{"formula": "Ba(BrO3)2", "sg": "Pa-3", "case": "at 300 K", "xc": "ML-r2SCAN", "tunnelling percent of conductivity": 28.3}
{"formula": "SrCu3Ga2Nb2O12", "sg": "Pn-3", "case": "temperature: 300 K", "xc": "ML-r2SCAN", "tunnelling percent of conductivity": 10.9}
{"formula": "MgMnP4Se6O6", "sg": "C2/c", "case": "at 300 K", "xc": "ML-r²SCAN+U", "tunnelling percent of conductivity": 27.6}
{"formula": "Cs5GeAs3", "sg": "Pnma", "case": "temperature: 300 K", "xc": "ML-r²SCAN+rVV10", "tunnelling percent of conductivity": 37.0}
{"formula": "ZnMn3O10", "sg": "P1", "case": "at 300 K", "xc": "ML-r²SCAN+U", "tunnelling percent of conductivity": 4.1}
{"formula": "Ca8N4Se", "sg": "F-43m", "case": "temperature: 300 K", "xc": "ML-r2SCAN", "tunnelling percent of conductivity": 14.1}
{"formula": "ordered ScBiSe0.5S2.5", "sg": "P2_1/m", "case": "temperature: 300 K", "xc": "ML-r²SCAN+rVV10", "tunnelling percent of conductivity": 9.5}
{"formula": "LaHfNbO5", "sg": "Cmc2_1", "case": "temperature: 300 K", "xc": "ML-r2SCAN", "tunnelling percent of conductivity": 6.4}
{"formula": "Ag2ZnGeTe4", "sg": "I-42m", "case": "temperature: 300 K", "xc": "ML-r²SCAN+rVV10", "tunnelling percent of conductivity": 6.6}
{"formula": "FeCoTeO6", "sg": "P-31c", "case": "at 300 K", "xc": "ML-r²SCAN+U", "tunnelling percent of conductivity": 2.8}
{"formula": "SrMg2As2", "sg": "P-3m1", "case": "at 300 K", "xc": "ML-r²SCAN+rVV10", "tunnelling percent of conductivity": 0.7}
{"formula": "GaTaO4", "sg": "Pnc2", "case": "temperature: 300 K", "xc": "ML-r2SCAN", "tunnelling percent of conductivity": 7.3}
{"formula": "SrGa2SiO3N2", "sg": "P2_12_12_1", "case": "temperature: 300 K", "xc": "ML-r2SCAN", "tunnelling percent of conductivity": 27.5}
{"formula": "Al2BiBAs2P2O12", "sg": "C2/c", "case": "temperature: 300 K", "xc": "ML-r²SCAN+U+rVV10", "tunnelling percent of conductivity": 11.8}
{"formula": "La3GaTe6", "sg": "Cmc2_1", "case": "temperature: 300 K", "xc": "ML-r2SCAN", "tunnelling percent of conductivity": 7.9}
{"formula": "Ra3ZnTa2O9", "sg": "P-3m1", "case": "temperature: 300 K", "xc": "ML-r2SCAN", "tunnelling percent of conductivity": 9.7}